Approximate values: calculated results with some random noise added.

Turning to La_{i} diffusion in polar orthorhombic hafnium(IV) oxide (3+ charge state) (remark: In r2SCAN a form with the displaced host atom further from the guest, or the host further rearranged, lies up to 0.3 eV below the lowest compact form; The r2SCAN search in 96 sites also met a path whose top is at only about 2.9 eV), the approximate r2SCAN meta-GGA upper bound on the migration barrier (in all three dimensions) amounts to about 3.77 eV.
With exchange and correlation described by approximate r2SCAN meta-GGA, the segregation energy (from the interior of Si) for interstitial copper at the interface of silicon grown on (001)-oriented Si0.75Ge0.25 (0.83 × 10¹⁴ atoms per square centimeter) (remark: the alloy is an ordered stand-in) is 0.0 eV.
In the case of a Σ5 (310) grain boundary in iridium with chlorine replacing the host atom at the spacious site, the segregation energy per defect from approximate r2SCAN (Ansatz, on a learned potential's structure, mesh ang: 24) is about -2.19 eV.
The approximate r2SCAN meta-GGA functional places the segregation energy (from the interior of GaAs) for interfacial Si occupying Al or Ga lattice sites in the Al0.5Ga0.5As/GaAs(001) heterostructure (1.56 × 10¹⁴ atoms per square centimeter) at 0.03 eV.
Method: approximate r2SCAN meta-GGA; property: segregation energy (from the interior of In0.5Ga0.5P); structure: interfacial B occupying Ga or In lattice sites in the In0.5Ga0.5P/GaAs(001) heterostructure (0.78 × 10¹⁴ atoms per square centimeter); value: about -0.03 eV.
The approximate r2SCAN meta-GGA functional places the binding energy (positive if they attract) (B_Si(-1) + F_O(-1) → B_Si–F_O(-2)) for the (B_{Si} + F_{O}) complex in Si2N2O (disilicon dinitride oxide) (Cmc21, No. 36) (remark: B_Si–F_O(-2) is lower with its parts further apart; the host may rearrange around B_Si–F_O(-2)) at about -1.76 eV.
Method: approximate HSE06 hybrid DFT; property: segregation energy (from the interior of Si0.75Ge0.25); structure: Pb in place of Ge or Si at the interface of Si0.75Ge0.25 on Si(001) (1.69×10¹⁴ per cm²) (remark: the alloy is an ordered stand-in); value: -0.01 eV.
Next is vacancy-mediated tellurium diffusion on the silicon sublattice in 4H-carborundum (2- charge state), where approximate r2SCAN meta-GGA puts the migration barrier (within the (0 0 1) plane) at 4.00 eV.
With the approximate HSE06 hybrid DFT functional, the partition energy (inside InAs less inside GaSb) for H as an interstitial at the interface of InAs on GaSb(001) (1.33×10¹⁴ per cm²) works out to 0.01 eV.
